Task: estimate the ML-r²SCAN result for amorphous Sr33Y25Si23Ta19 oxide (remark: a learned potential made the glass).
Answer: estimated Eg including tail states 4.15 eV

Q: What does ML-r²SCAN give for amorphous As64Ba36 oxynitride with 28% N (remark: a learned potential made the glass)?
A: The estimated Eg including tail states is 2.59 eV.

Q: What does ML-r²SCAN give for Te–Ta–Ti–O glass (13.7 at.% Te, 13.1 at.% Ta, 4.4 at.% Ti and 68.8 at.% O) (remark: a learned potential made the glass)?
A: The estimated Eg including tail states is 2.80 eV.

Q: What does ML-r²SCAN give for amorphous silicon aluminum yttrium oxide (Si₀.₇₄Al₀.₁₆Y₀.₁O₁.₈₇) (remark: a learned potential made the glass)?
A: The estimated Eg including tail states is 4.81 eV.

Q: What does ML-r2SCAN+D3 give for amorphous Sb25Ge11Te45Se19 (remark: a learned potential made the glass)?
A: The estimated band gap Eg excluding band-tail states is 1.11 eV.

Task: estimate the ML-HSE result for amorphous SiMgScON (25.1 at.% Si, 9.2 at.% Mg, 5.6 at.% Sc, 45.1 at.% O and 15 at.% N) (remark: a learned potential made the glass).
Answer: estimated Eg including tail states 4.41 eV

Q: What does ML-HSE give for amorphous Si49Al34La17 oxide (remark: a learned potential made the glass)?
A: The estimated Eg including tail states is 5.64 eV.

Q: What does ML-HSE give for amorphous SiScAlON (18.2 at.% Si, 16.7 at.% Sc, 2.2 at.% Al, 59.1 at.% O and 3.8 at.% N) (remark: a learned potential made the glass)?
A: The estimated Eg including tail states is 4.92 eV.